Values estimated by a neural network for known or invented materials (not simulated directly):

(0 1 0)-oriented Na<sub>2</sub>H<sub>7</sub>As<sub>3</sub>O<sub>9</sub> surface [No. 2], from the bulk band edges by ML-HSE06 → ionization potential 7.38 eV
(3 1 0)-oriented InAl<sub>2</sub>N<sub>3</sub> surface [No. 36], from the bulk band edges by ML-r2SCAN → ionization potential 5.94 eV
BiZnAlS4 [P4/nnc], (111) surface, from the bulk band edges by ML-HSE06 → ionization potential 6.45 eV
Pb2NdMnO6 [P21/c], (010) surface, from the bulk band edges by ML-r2SCAN (remark: 4f levels left out) → ionization potential 5.27 eV